formula; theory; remark; work of adhesion (Wad) [J m-2]
CuC₃NH₄I bilayer; ML-r²SCAN+rVV10; this method failed a lab check; 0.224
ThTe₂ bilayer; ML-r²SCAN+rVV10; this method failed a lab check; 0.255
TaSe₂Cl₂ bilayer; ML-r²SCAN+rVV10; this method failed a lab check; 0.234
TeI₂ bilayer; ML-r²SCAN+rVV10; this method failed a lab check; 0.220
TcCl₃ bilayer; ML-r²SCAN+rVV10; this method failed a lab check; 0.226
bilayer CrAgP2Se6; ML-r²SCAN+rVV10; this method failed a lab check; 0.262
SnBi₂Se₄ bilayer; ML-r²SCAN+rVV10; this method failed a lab check; 0.297
SbO₂ bilayer; ML-r²SCAN+rVV10; this method failed a lab check; 0.485